Predictions of a model fitted to DFT for possibly hypothetical materials (not calculations)

At the ML-r²SCAN+rVV10 level, C$_{26}$H$_{20}$AlN$_{10}$O$_4$S$_2$ in #2 shows a mean electron mass of 9 electron masses. At the ML-r²SCAN+rVV10 level, KTlIn$_2$F$_8$ (potassium thallium indium fluoride) in #82 shows a hole mass of 4 m_e. At the ML-r²SCAN+rVV10 level, a (20$\bar{1}$) slab of Ho-U-Mn compound Ho$_2$UMn$_2$ in #15 shows a work function of 3.3 eV. According to ML-r²SCAN+rVV10, N-terminated Ta$_2$N(0001) with an Ir(001) overlayer (remark: this method failed a lab check) has a work of separation of 3.2 J/m². At the ML-DFT-HSE06 level, CaNdMo₂O₈ in I-4 shows an electronic permittivity of 4.1. At the ML-DFT-r2SCAN level, the a-SiO$_2$/a-HfO$_2$ interface with Ag–Bi oxide interlayer (cation ratio 50:50) (remark: a learned potential made the glass; this method failed a lab check; the HfO2 is largely crystalline) shows a threshold shift of -0.88 V. At the ML-DFT-HSE06 level, CuCaIrSb (copper calcium iridium antimonide) in #216 shows an estimated band gap of 0.0 eV. At the ML-r²SCAN+rVV10, averaged at 300 K level, Rb3InO3 in P21/c shows a mean hole mass of 16 mₑ. At the ML-r²SCAN+rVV10 with HSE06 band edges level, a Hf(0001) contact to ML GeSe (remark: this method failed a lab check) shows an electron barrier of 1.1 eV. According to ML-r²SCAN+rVV10, a monoclinic LaTaO$_4$(001)/orthorhombic GeS(001) junction (remark: this method failed a lab check) has a work of separation of 0.6 J/m². According to ML-r²SCAN+rVV10, melt-quenched amorphous Ta$_2$O$_5$-ZrO$_2$-Nb$_2$O$_5$ (molar ratio 57.1:31.9:10.9) (remark: a learned potential made the glass) has a density of 6.8 g/cm³. At the ML-r²SCAN with hybrid band edges level, a GaN channel with an a-Sc$_{0.6}$Sb$_{0.4}$O$_{1.9}$ dielectric (remark: a learned potential made the glass; this method failed a lab check) shows an electron barrier of 0.9 eV. According to ML-DFT-r2SCAN, amorphous Ti71B24Sc5 (remark: a learned potential made the glass) has a density of 4.4 g/cm³. At the ML-DFT-r2SCAN level, melt-quenched amorphous ZrO$_2$-TiO$_2$-Al$_2$O$_3$-Ga$_2$O$_3$ (molar ratio 51.7:33.3:8:6.9) (remark: a learned potential made the glass) shows a static dielectric constant of 21. According to ML-DFT-r2SCAN, TiTh$_7$N$_8$H$_8$(110) in #216 has an ionization potential of 3.8 eV. At the ML-DFT-r2SCAN level, YZrVO6 in Pna21 shows an estimated band gap of 2.6 eV.